Learned estimates of DFT results for known or invented materials (not first-principles results):

When Cu6H5In (Cmmm, No. 65) is calculated with ML-DFT-r2SCAN, the cohesive energy is 3.1 eV/atom.